## YH₂/InP (110)
ML-r2SCAN results
interface energy per unit area: -0.4 J/m²

## triclinic Li₅ScBi₂TeS₆ (space group P-1, No. 2)
ML-r2SCAN results
electronic dielectric permittivity εel (r2SCAN meta-GGA): 7.7

## trigonal Ti₃Nb₄Cr₄MoO₂₄ (space group P312, No. 149)
ML-r2SCAN results
remark: without LO-TO splitting
ω_max(Γ): 805 cm-1

## tetragonal La₂Po₅Te₁₃ (space group I-4m2, No. 119)
ML-HSE06 results
ion-clamped dielectric constant: 21

## a-TiO₂-In₂O₃ (molar ratio 85.1:14.9)
ML-r2SCAN+rVV10 results
remark: a learned potential made the glass
Young's modulus (Y): 120 GPa

## PtP₂ (100) on NbFeSb (100)
ML-r2SCAN+rVV10 results
remark: this method failed a lab check
ideal work of separation (W_sep): 2.9 J/m²

## rhombohedral NiTiO₃ (space group R-3, No. 148), 300 K
ML-r2SCAN results
phonon thermal conductivity of the isotopically pure crystal: 12 W m⁻¹ K⁻¹

## stack with a mixed oxide of scandium (75%) and lutetium (25%) between amorphous SiO₂ and amorphous HfO₂
ML-r2SCAN results
remark: a learned potential made the glass; this method failed a lab check; the HfO2 is largely crystalline
threshold voltage shift: -0.15 V

## a-ZrO₂-TiO₂-HfO₂ (36 mol% TiO₂ and 20 mol% HfO₂, balance ZrO₂)
ML-r2SCAN results
remark: a learned potential made the glass
total dielectric constant (electronic + ionic): 24

## a-HfO₂-Al₂O₃-TiO₂ (molar ratio 51.6:25.8:22.6)
ML-r2SCAN+rVV10 results
remark: a learned potential made the glass
formation energy E_f: -3.5 eV/atom

## monoclinic PbGe₂O₆(20-1) slab (space group C2/m, No. 12), from the bulk band edges
ML-HSE06 results
IP: 9.3 eV

## tetragonal NaY(SO₄)₂ (space group I-4, No. 82)
ML-r2SCAN results
effective hole mass: 6 m0

## AgScSe₂ (10-12) on BaI₂ (001)
ML-r2SCAN+rVV10 results
remark: this method failed a lab check
ideal work of separation (W_sep): 0.5 J/m²

## Mo₂B/In₂AsP (110)
ML-r2SCAN results
interface energy per unit area: 1.5 J/m²

## monoclinic BaCa₂CeMnLiNb₂O₁₂ (space group Cc, No. 9)
ML-r2SCAN results
shear modulus: 70 GPa

## monoclinic Mn₈Pb₃O₃ (space group Pm, No. 6)
ML-r2SCAN, quasi-harmonic to first order results
mean linear thermal expansion coefficient at room temperature from r2SCAN: 17 ppm/°C

## TaC (100) on BaSb₂O₆ (11-20)
ML-r2SCAN+rVV10 results
remark: this method failed a lab check
ideal work of separation (W_sep): 2.1 J/m²

## orthorhombic Sr₂PdAg₂ (space group Immm, No. 71)
ML-r2SCAN results
estimated band gap: 0.0 eV

## LaMgGeSi (space group I41/amd), neutral Si vacancy, Si-rich
ML-r2SCAN results
formation enthalpy: 1.2 eV

## tetragonal ordered In₃.₇₅Ga₀.₂₅Bi (space group P4/mmm, No. 123)
ML-r2SCAN+rVV10 results
plasma energy ħω_p: 6.8 eV

## amorphous Ti80Al20 oxide
ML-r2SCAN with HSE06's shift results
remark: a learned potential made the glass; this method failed a lab check
estimated Tauc band gap: 4.1 eV

## InₓGa₁₋ₓSb (x = 0.1875)/AlAs₁₋ₓSbₓ (x = 0.75) interface on a (001) InAs₀.₈₇₅P₀.₁₂₅ substrate
ML-HSE06 + SOC results
remark: this method failed a lab check
VBO (In₀.₁₈₇₅Ga₀.₈₁₂₅Sb relative to AlAs₀.₂₅Sb₀.₇₅): 0.7 eV

## tetragonal CuLaS₂ (space group I-42d, No. 122), La on the Cu site
ML-DD-RSH-CAM results
remark: further charges may be stable
(0/+1) level relative to the valence band maximum: 2.3 eV

## orthorhombic Cr₂SeS₂ (space group Immm, No. 71), missing S atom
ML-HSE06 results
remark: further charges may be stable
(-1/0) level relative to the valence band maximum: 1.2 eV